Estimates, from a fitted model

ML-estimated formation energy [eV/atom]:
LiSmF4 (P-6) is -4.06
SnNi2 is -0.23
NiIr4 is 0.03
Dy0.06Ho0.94Br3 is -2.17
Nd(NaO)3 is -2.37
Mn(BV)2 is -0.69
Al1.96HfZn1.04 is -0.44
Si5O8 is -2.84
LaZr1.9924B3.8676 is -0.81
Sn4Tl2Te7 is -0.29
SrH4Se2Br2 is -0.87
NbH3 is -0.08
SrCdBr4 is -1.74
Sn2As is -0.10
RbSn3Bi13O23 is -1.38
Ta6Zn3O11 is -2.39